Rough figures, taken from calculations and perturbed at random

monoclinic HfO2 (space group P21/c), La on Hf's site next to Sn on Hf's site by approximate HSE06 (remark: the host may rearrange around La_Hf–Sn_Hf(+1); the host may rearrange around La_Hf(+1)) → binding energy of the pair in charge state +1 0.54 eV